Predictions of a model fitted to DFT (not first-principles results)

## Al<sub>2</sub>MgN<sub>2</sub> (P6<sub>3</sub>/mmc)
ML-r²SCAN results
hole mass: 0.54 m_e

## KBaSb (P63/mmc), (10-14) surface, from the bulk band edges
ML-r2SCAN+rVV10 results
ionization energy: 2.88 eV

## Ca3Mg5GaSbN8 (C2/m), (001) surface
ML-r²SCAN results
surface energy: 1.11 J/m2

## RbPa3O8 (R-3m), (10-17) surface
ML-GGA-PBEsol results
ionization energy: 5.68 eV

## BaCuAlGe2 (I-4m2), (100) surface
ML-r²SCAN results
surface energy: 0.66 J/m2

## Ga7AlO12 (P-1), Mg on Al's site
ML-HSE results
remark: further charges may be stable
transition level above valence band (0/-1): 0.66 eV

## HgCdTe (62.5% Hg)/HgZnTe (43.75% Hg) heterostructure, coherently strained to (001)-oriented CdS<sub>0.3125</sub>Te<sub>0.6875</sub>
ML-HSE06 + spin-orbit coupling results
remark: this method failed a lab check
hole barrier from the first layer into the second: 0.16 eV

## Sr0.5Ca0.5TiO3/Ba0.5Pb0.5Sn0.25Ti0.75O3 on KTa0.75Sb0.25O3(001)
an ML model of a dielectric-dependent hybrid + spin-orbit coupling results
remark: this method failed a lab check
electron barrier from the first layer into the second: -0.24 eV

## Ni<sub>9</sub>O<sub>10</sub> (P-1), neutral O vacancy, in the oxygen-rich limit
ML-r2SCAN+U results
defect formation energy: 2.81 eV

## YPt<sub>2</sub>(100) on top of V<sub>2</sub>AlC(0001), coincidence cell 2
ML-r2SCAN+rVV10 results
remark: this method failed a lab check
work of separation: 4.02 J/m²

## Cr<sub>3</sub>Pt<sub>4</sub> (I4/mmm)
ML-r²SCAN results
shear modulus: 104 GPa

## β-Al1.5In0.5O3/β-Al0.5Ga1.5O3 on β-Al0.5Ga1.5O3(010)
an ML model of a dielectric-dependent hybrid + spin-orbit coupling results
remark: this method failed a lab check
hole barrier from the first layer into the second: -0.30 eV